Surrogate-model predictions

{"formula": "Fm-3m Co2FeSi(110) on Pnma MoO3(100)", "xc": "estimated r2SCAN+rVV10", "remark": "this method failed a lab check: work of separation", "interface separation energy [J/m²]": 1.76}
{"formula": "tetragonal PtS(112) on top of trigonal SrMg2Sb2(0001)", "xc": "estimated r2SCAN+rVV10", "interface separation energy [J/m²]": 2.07}